Machine-learning estimates, not calculations

formula  theory  remark  interfacial work of separation [J m-2]
rock-salt InTe(100) on top of cubic HoTl(110)  surrogate r2SCAN+rVV10  -  1.3
rhombohedral BiFeO3(11-20) on top of orthorhombic Bi2TeO5(100)  surrogate r2SCAN+rVV10  -  0.7
trigonal La2O2S(0001) on top of cubic ZnSe(111)A  surrogate r2SCAN+rVV10  -  0.9
fluorite-type NiSi2(110) on top of trigonal SrMg2As2(0001)  surrogate r2SCAN+rVV10  this method failed a lab check: work of separation  0.9
Ca(111)/CrB-structured YSi(111) interface  surrogate r2SCAN+rVV10  this method has passed no lab check, and failed one on pairs that react  1.4
rhombohedral B6P(10-11) on top of cubic RbI(110)  surrogate r2SCAN+rVV10  -  0.7
half-Heusler YNiSb(100) on top of zinc-blende ZnTe(110)  surrogate r2SCAN+rVV10  -  0.9
V(110)/rutile-structured ZnF2(100) interface  surrogate r2SCAN+rVV10  this method has passed no lab check, and failed one on pairs that react  2.6
P-3m1 Ag2F(01-11) on Fm-3m TaN(100)  surrogate r2SCAN+rVV10  -  2.3
CsCl-type PrCd(111) on top of cubic YMg(100)  surrogate r2SCAN+rVV10  -  2
P42/mnm SnO2(100) on P21/m HfSe3(001)  surrogate r2SCAN+rVV10  -  0.3
Pm-3m BaNbO3(100) on C2/m Hf2Te(100)  surrogate r2SCAN+rVV10  -  1.5
trigonal TiSe2(0001) on top of tetragonal WB(001)  surrogate r2SCAN+rVV10  -  1
tetragonal HfH2(101) on top of orthorhombic BaSiO3(001)  surrogate r2SCAN+rVV10  this method failed a lab check: work of separation  0.8
hexagonal Sc5Si3(0001) on top of hexagonal AlB2(0001)  surrogate r2SCAN+rVV10  -  3.3
Pm-3m Cu3Au(100) on R-3m Sr3V2O8(01-12)  surrogate r2SCAN+rVV10  this method failed a lab check: work of separation  0.9